compound & space group & system & functional & remark & result \\
\hline
BaCaZn$_{18}$Cu$_{12}$ & Imma, no. 74 & - & ML-r²SCAN+rVV10 & - & shear modulus μ 41 GPa \\
TiC(100)–ML MoSi$_2$N$_4$ interface & - & - & ML-r²SCAN+rVV10 with HSE06 band edges & this method failed a lab check & Φ$_{Bn}$ 0.8 eV \\
HfSc$_4$Ta$_2$Ge$_2$O$_{15}$ & C2/c, no. 15 & - & ML-G0W0 with spin-orbit coupling & - & predicted bandgap 4.2 eV \\
IrTe$_2$–ML HfSe$_2$ interface & - & - & ML-r²SCAN+rVV10 & - & unrelaxed interfacial cleavage energy 0.3 J m-2 \\
NbVO$_4$F$_2$ & P2$_1$, no. 4 & (001) slab, from the bulk band edges & ML-DFT (r2SCAN) & - & ionisation energy 9.0 eV \\
amorphous Pb$_{26.1}$Si$_{16}$O$_{58}$ & - & - & ML-r²SCAN+rVV10 & a learned potential made the glass & mass density ρ$_m$ 6.5 g/cm^3 \\
Na$_3$TaSeS$_3$ & R3m, no. 160 & (11$\bar{2}$0) slab & ML-DFT (r2SCAN) & - & ionisation energy 4.8 eV \\
amorphous silver-antimony-tellurium (13 at.% Ag, 57 at.% Sb and 30 at.% Te) & - & - & ML-DFT (r2SCAN) & a learned potential made the glass & static relative permittivity ε$_r$ 42 \\
amorphous Hf$_{20.8}$Al$_{10.8}$La$_{4.3}$O$_{64.2}$ & - & - & ML-r²SCAN+rVV10 & a learned potential made the glass & Young modulus 137 GPa \\
Mn2PtO6 & P-31m & - & ML-r²SCAN+U+rVV10 & - & effective mass of holes 3.2 m₀ \\
B22H18Br2N2O8 & C2/m & - & ML-hybrid DFT (HSE06) & - & predicted bandgap 5.0 eV \\
CdIr$_2$Se$_4$ & Fd$\bar{3}$m, no. 227 & - & ML-r²SCAN+rVV10 & - & shear modulus μ 35 GPa \\
amorphous Ca$_{22.4}$Te$_{18.4}$O$_{59.2}$ & - & - & ML-r²SCAN with HSE06's shift & a learned potential made the glass; this method failed a lab check & predicted Tauc gap energy E$_T$ 3.9 eV \\
NaGa(SO4)2 & C2/m & temperature: 300 & ML-DFT (r2SCAN) & - & κ$_L$ (avg., isotopically pure, 300 K, r2SCAN-BTE) 2.1 W/mK \\
ThCl4 & I41/amd & Ta on Th's site & ML-r²SCAN+rVV10 with HSE06 band edges & further charges may be stable & E(+/0) - E$_{VBM}$ 2.6 eV \\
Fe$_2$TiO$_5$ & Cmcm, no. 63 & (100) slab, from the bulk band edges & ML-r²SCAN+U & - & ionisation energy 6.3 eV \\
Nb$_6$PtAg & I4/mmm, no. 139 & - & ML-DFT (r2SCAN) & - & intraband plasma frequency 4.3 eV \\
amorphous Te$_{24.34}$Al$_{10.23}$Sr$_{0.71}$O$_{64.73}$ & - & - & an ML model of a learned potential & - & ρ$_{mass}$ 4.2 g/cm^3 \\
La$_2$ZnCrO$_6$ & P$\bar{1}$, no. 2 & - & ML-r²SCAN+U & - & electron effective mass 5 m₀ \\
face-centered cubic Pd(100) on rhombohedral GeSb$_2$Te$_4$(0001) & - & - & ML-r²SCAN+rVV10 & this method failed a lab check & ideal work of separation (W$_{sep}$) 2.2 J m-2 \\
La$_{10}$Bi$_3$Te$_3$ & P$\bar{6}$2m, no. 189 & - & ML-r²SCAN+rVV10 & - & E$_f$ -1.2 eV/atom \\
Mg$_2$Ni$_3$SnO$_8$ & C2/m, no. 12 & (113) slab & ML-DFT (r2SCAN) & - & surface energy per unit area 1.3 J m-2 \\
CaTeO$_4$ & P2$_1$/c, no. 14 & neutral missing Ca atom, in the calcium-rich limit & ML-r²SCAN+U & - & ΔE$_f$ 11.5 eV \\
In0.625Ga0.375As/InP on GaAs(001) & - & - & ML-HSE06 + spin-orbit coupling & this method failed a lab check & VBO (In$_{0.625}$Ga$_{0.375}$As − InP) 0.5 eV \\
PaO_x-inserted amorphous SiO$_2$/HfO$_2$ at a cation dose of 10.9×10¹⁴ cm⁻² & - & - & ML-DFT (r2SCAN) & a learned potential made the glass; this method failed a lab check; the HfO2 is largely crystalline & threshold voltage shift -0.21 V \\
Sb(01$\bar{1}$2)–ML PtTe$_2$ interface & - & - & ML-r²SCAN+rVV10 with HSE06 band edges & this method failed a lab check & Φ$_{Bn}$ 0.6 eV \\
Cu$_2$GaBS$_4$ & I$\bar{4}$, no. 82 & Cr-on-Cu substitution & ML-r²SCAN with HSE06 band edges & further charges may be stable & E(0/-) - E$_{VBM}$ 2.4 eV \\
KTaO$_3$/Sr$_{0.5}$Pb$_{0.5}$Hf$_{0.75}$Sn$_{0.25}$O$_3$ heterojunction on a (001) BaTiO$_3$ substrate & - & - & an ML model of a dielectric-dependent hybrid + spin-orbit coupling & this method failed a lab check & VBO (KTaO$_3$ − Sr$_{0.5}$Pb$_{0.5}$Hf$_{0.75}$Sn$_{0.25}$O$_3$) -0.9 eV \\
AuAlBr$_3$Cl & P1, no. 1 & - & ML-hybrid DFT (HSE06) & - & predicted bandgap 3.8 eV \\
Pt$_3$Sn(111) on top of TiSi-terminated Mn5Si3-type Ti$_5$Si$_3$(0001) & - & - & ML-r²SCAN+rVV10 & this method failed a lab check & separation work 3.8 J m-2 \\
CaZrSi2O7 & C2 & F on O's site & ML-hybrid DFT (HSE06) & further charges may be stable & E(+/0) - E$_{VBM}$ 5.3 eV \\
Ba$_5$Zn$_4$In & P4/mmm, no. 123 & - & ML-DFT (r2SCAN) & - & intraband plasma frequency 3.9 eV \\